Output of a DFT surrogate for real and hypothetical materials (not calculations).

Compound  Theory  Interface dipole [eV]
Cc Ga2Se3(010) on Cmcm SnSe(010)  ML-r²SCAN+rVV10  0.49
PdS2(001) on cubic CsPbBr3(100)  ML-r²SCAN+rVV10  0.02